Machine-learning estimates for materials that may not exist

[ML-r²SCAN] Pt2ZrZn (P63/mmc): cohesive energy = 5.6 eV/atom
[ML-r²SCAN] Ba7GeTa32O88 (P312): cohesive energy = 7.2 eV/atom
[ML-r²SCAN+rVV10] Cs2PbC14Sb6 (P6/m): cohesive energy = 5.7 eV/atom
[ML-r²SCAN] VCo12In3 (P4/mmm): cohesive energy = 4.2 eV/atom
[ML-r²SCAN] CaCuW2O8 (P-1): cohesive energy = 6.0 eV/atom
[ML-r²SCAN] YCoSi3 (I4mm): cohesive energy = 5.2 eV/atom
[ML-r²SCAN] Ba5Ga3F19 (I4/m): cohesive energy = 5.0 eV/atom
[ML-r²SCAN+rVV10] K2PuSe3 (C2/m): cohesive energy = 3.9 eV/atom
[ML-r²SCAN+rVV10] MgSe (P63/mmc): cohesive energy = 3.7 eV/atom
[ML-r²SCAN+rVV10] Si2S5 (P1): cohesive energy = 4.2 eV/atom
[ML-r²SCAN] La2IrZn (Amm2): cohesive energy = 4.7 eV/atom
[ML-r²SCAN] Sc5Ti5Cu6Sn11 (P1): cohesive energy = 4.2 eV/atom